{"compound": "monoclinic Rb5SiO4(OH)", "space_group": "C2/m, #12", "method": "ML-r2SCAN", "electronic dielectric constant": 2.56}
{"compound": "trigonal BaRa3Mn4O12", "space_group": "P321, #150", "method": "ML-HSE06, on the structure from r2SCAN+U", "electronic dielectric constant": 4.72}
{"compound": "monoclinic ThVO4Br", "space_group": "C2, #5", "method": "ML-r2SCAN", "electronic part of the relative permittivity at the r²SCAN level": 4.37}
{"compound": "trigonal CdCa2GeS4", "space_group": "P31, #144", "method": "ML-r2SCAN", "electronic part of the relative permittivity at the r²SCAN level": 6.28}